Machine-learned estimates follow: all values approximate what the named method would give, and none is a calculation or measurement. Some random noise has been added.

We report the surrogate r2SCAN relaxed interfacial work of separation for Al(111)/V-ended aluminium diboride-type VB2(0001) with 0.44 ML of O between film and substrate (remark: not checked against measurements) as about 1.8 J/m2.
As for the Sn(100)-on-C-ended WC(0001) (tungsten carbide structure) interface carrying 8.5 atoms/nm² of N (remark: not checked against measurements), the relaxed separation work with surrogate r2SCAN comes out at 1.8 J/m2.
With the surrogate r2SCAN+rVV10 functional, the separation energy per unit area (after relaxation, impurity kept on the side that minimizes the energy) for the interface between TiN(001) and RuSi(110) (caesium chloride structure) containing an amount of Al equivalent to 0.29 ML (remark: this method has passed no lab check, and failed one on pairs that react) works out to 1.6 J/m2.
The surrogate r2SCAN number for the relaxed separation energy per unit area of Pt(111) bonded to SnO2(101) (rutile structure) with a sheet density of 5.5e14 F atoms per cm² in between (remark: not checked against measurements) is about 1.3 J/m².
Surrogate r2SCAN work of separation after relaxation for an interface holding 1.83 ML of H between Bi(0001) and Mo-ended SrMoO3(001) (cubic perovskite structure) (remark: not checked against measurements): 0.1 J/m2.
Within surrogate r2SCAN, the separation energy per unit area (after relaxation, impurity kept on the side that minimizes the energy) for the Bi(0001)/Ti-ended aluminium diboride-type TiB2(0001) interface after the addition of 3.2 N atoms per square nanometre (remark: not checked against measurements) comes to about 1.3 J/m2.
Surrogate r2SCAN | Pb(111)/V-ended 211 MAX-type V2AlC(0001) with B at 11.8 atoms per nm² between film and substrate (remark: not checked against measurements) | film-substrate work of separation (including relaxation, with the impurity remaining on the surface where it is more stable) | 1.3 J/m²
The surrogate r2SCAN work of separation after relaxation for ζ-Fe2N-type W2C(111) covered first with 7.1e14 atoms/cm² of H and then with Sn(100) (remark: not checked against measurements) is about 1.1 J/m².
The relaxed work of adhesion that surrogate r2SCAN assigns to Sb(0001) on ZrO2-ended BaZrO3(001) (cubic perovskite structure) with 2.4 atoms of Cl per square nanometre between them (remark: not checked against measurements) is about 0.2 J/m2.
What does surrogate r2SCAN+rVV10 give for the work of separation of a layer of Al3Sc(111) on a substrate of Ta2C(0001) (anti-CdI2 structure) with 3.7 F atoms per square nanometre sandwiched between them (remark: this method has passed no lab check, and failed one on pairs that react)? 2.60 J/m².
The predicted relaxed work of separation (cost per unit area of detaching the film, with the impurity on the more favourable face) for a layer of Cr(110) on a substrate of FeB-type TiB(210) with 7.7e14 atoms/cm² of F sandwiched between them (remark: this method has passed no lab check, and failed one on pairs that react), using surrogate r2SCAN+rVV10, is about 1.61 J/m².
For Cd(0001) deposited over 1/4 ML of N on RhSi(001) (FeSi structure) (remark: not checked against measurements), we find the surrogate r2SCAN interfacial work of separation to be 1.0 J/m2.
The table lists the surrogate r2SCAN relaxed work of separation (impurity left on the energetically preferred surface) for the Ni(001)/baddeleyite-type HfO2(001) stack with 5.7e14 atoms/cm² of F between the layers (remark: not checked against measurements) as 1.8 J/m2.
For reference, the surrogate r2SCAN+rVV10 work of adhesion (energy per area to part the interface into relaxed surfaces, leaving the impurity where the energy is lower) for the Sn(100)/Ta2O5(100) (B-type pentoxide structure) boundary decorated with 1.2e15 Si atoms per square centimetre (remark: this method failed a lab check: a work of adhesion's change between two substrates) is about 0.6 J/m².
Going by surrogate r2SCAN, the separation energy per unit area (after relaxation, impurity kept on the side that minimizes the energy) for Au(111) in contact with Nb-ended aluminium diboride-type NbB2(0001) across an interface containing 8.0 F atoms per square nanometre (remark: not checked against measurements) should be about 0.5 J/m2.
For the work of adhesion (energy per area to part the interface into relaxed surfaces, leaving the impurity where the energy is lower) of Rh(111) in contact with rhombohedral perovskite-type LaAlO3(10-14) across an interface containing N impurities at 9.1e14 cm⁻² (remark: this method failed a lab check: a work of adhesion's change between two substrates), surrogate r2SCAN+rVV10 yields about 0.91 J/m2.
For a system consisting of Al3Sc(111) on B-ended aluminium diboride-type HfB2(0001) with 2.7 N atoms per square nanometre where the two meet (remark: this method has passed no lab check, and failed one on pairs that react), the surrogate r2SCAN+rVV10 relaxed separation work is 3.4 J/m2.
With the surrogate r2SCAN+rVV10 functional, the interfacial work of separation (both surfaces relaxed, impurity retained by the one that binds it more strongly) for an interface holding a sheet density of 1.1e15 N atoms per cm² between Ag(001) and CuAl2-type Ta2B(101) (remark: this method has passed no lab check, and failed one on pairs that react) works out to 1.1 J/m2.
